Estimated by a model fitted to DFT

1. ferroelectric orthorhombic HfO2, nearest-neighbor Hf_i–Si_Hf pair: ML-estimated HSE06 (remark: shallow levels aren't counted) transition level above valence band (+4/+2) 3.6 eV